Machine-learning estimates, not calculations

Crystal  Functional  Remark  Work of separation [J/m²]
cubic Ir(100) with a CsCl-type YbIn(110) overlayer  surrogate r2SCAN+rVV10  -  4.26
F-43m CdSe(110) on Cc Cu2GeS3(010)  surrogate r2SCAN+rVV10  -  0.39
K(110) on Si-ended RuSi(111) (caesium chloride structure)  surrogate r2SCAN+rVV10  this method has passed no lab check, and failed one on pairs that react  1.33
C15 NdPt2(110) with a tetragonal MoO2(100) overlayer  surrogate r2SCAN+rVV10  -  2.09
orthorhombic TiSi(210) with a bcc Nb(110) overlayer  surrogate r2SCAN+rVV10  -  3.74
F-43m NbRuSb(110) on R-3c PrAlO3(11-20)  surrogate r2SCAN+rVV10  -  1.8
hexagonal NiSb(0001) with a cubic LaH2(111) overlayer  surrogate r2SCAN+rVV10  -  2.83
Pm-3n Nb3Pt(111) on P-31m InSiTe3(0001)  surrogate r2SCAN+rVV10  this method failed a lab check: work of separation  2.7
tetragonal Ba2PbO4(110) with an orthorhombic Pt2Ge3(100) overlayer  surrogate r2SCAN+rVV10  this method failed a lab check: work of separation  1.58
orthorhombic Sr3P4(100) with a SnSe(010) [Cmcm] overlayer  surrogate r2SCAN+rVV10  -  0.56
α-Cr2O3(0001) with a rhombohedral Sb2TeSe2(0001) overlayer  surrogate r2SCAN+rVV10  -  0.48
orthorhombic Ba2PdF6(100) with a cuprite Cu2O(110) overlayer  surrogate r2SCAN+rVV10  -  1